These calculated values have been blurred a little, so none is exact

bixbyite In2O3 in Ia-3, #206, C replacing O complexed with Sn replacing In | approximate HSE06 | binding energy (positive if they attract) (C_O(+2) + Sn_In(+1) + 3 e⁻ → C_O–Sn_In(0)): 0.11 eV
4H-SiC in P63mc, vacancy of Si next to interstitial O | approximate HSE06 (remark: v_Si–O_i(0) can rearrange into a lower defect; v_Si–O_i can rearrange into a lower defect; v_Si can rearrange into a lower defect) | binding energy (positive if they attract) (v_Si(0) + O_i(0) → v_Si–O_i(0)): 3.38 eV